Estimates for ideal, clean interfaces

Calculations on tetragonal Si3Ge(110) [diamond structure (100)] on top of orthorhombic SrBi2Ta2O9(100) with ML-estimated r2SCAN+rVV10 yield a work per unit area to separate the interface into two free surfaces of 3.06 J/m^2. Calculations on P21/c Pd7Se2(001) on P6/mmm SrPd5(10-10) with ML-estimated r2SCAN+rVV10 yield a work per unit area to separate the interface into two free surfaces of 2.71 J/m^2. Calculations on Fm-3m YH2(111) on I-42m Cu2CdSiTe4(001) with ML-estimated r2SCAN+rVV10 (remark: this method failed a lab check: work of separation) yield a work per unit area to separate the interface into two free surfaces of 0.85 J/m^2. Calculations on I4/m Nb5Se4(110) on Pm-3m Sr3SnO(110) with ML-estimated r2SCAN+rVV10 yield a work per unit area to separate the interface into two free surfaces of 1.03 J/m^2. With ML-estimated r2SCAN+rVV10, we obtain for I4/mmm In(001) on R-3c Al2O3(01-12) (remark: this method failed a lab check: work of separation) a work per unit area to separate the interface into two free surfaces of 0.54 J/m^2. With ML-estimated r2SCAN+rVV10, we obtain for cubic YPd3(100) on top of body-centered tetragonal In(101) a work per unit area to separate the interface into two free surfaces of 2.98 J/m^2. Calculations on fcc Pd(100) on top of trigonal BaZnO2(10-10) with ML-estimated r2SCAN+rVV10 (remark: this method failed a lab check: work of separation) yield a work per unit area to separate the interface into two free surfaces of 1.54 J/m^2. Calculations on orthorhombic RuB2(001) on top of tetragonal TiSb2(110) with ML-estimated r2SCAN+rVV10 yield a work per unit area to separate the interface into two free surfaces of 2.99 J/m^2. With ML-estimated r2SCAN+rVV10, we obtain for Pm-3m Ba3SnO(110) on Pm-3n Nb3Sn(110) a work per unit area to separate the interface into two free surfaces of 1.85 J/m^2. Calculations on TiN(001) on Si-ended CoSi(111) (FeSi structure) with ML-estimated r2SCAN+rVV10 (remark: this method has passed no lab check, and failed one on pairs that react) yield a reversible work per unit area to separate the interface into two free surfaces of 1.88 J/m^2. Calculations on the Ta3N5(011)–Rh(001) interface with ML-estimated r2SCAN+rVV10 (remark: this method failed its lab check) yield a reversible work per unit area to separate the interface into two free surfaces of 2.57 J/m^2. Calculations on Cmcm ScGe(111) on I41/amd BaCu2O2(100) with ML-estimated r2SCAN+rVV10 (remark: this method failed a lab check: work of separation) yield a work per unit area to separate the interface into two free surfaces of 1.33 J/m^2.